Estimates, from a fitted model

ML-estimated polycrystalline bulk modulus [gigapascals]
Ge2Cu, 91
Te0.05C5.95Br6, 11.3
Ca3H12RuSe2O17, 43.7
NbIn2AsO8, 132
AuI3 (gold(III) iodide), 13.0
Sr2P, 36.8
CrSbIrSe6, 48.8
CaGaNi, 67
Al22Rh, 87
NbPr2, 48.2
MgBe2GeS5, 62
PbAl2Sn2O8, 100
HfSe, 141
Lu2Mn2S7, 63
HB2C2, 66
BaNd2MnO5, 114
NaInTi2O6, 145
SrGa2(GeS4)2, 37.0
AlB2O4Cl, 63
ZnSc2O4, 173
K2IrO3, 58
SrMo0.98Te0.02O3 [C2/m, No. 12], 177
SrTaS3, 64
Rb2Sr3PtI6Br6, 14.3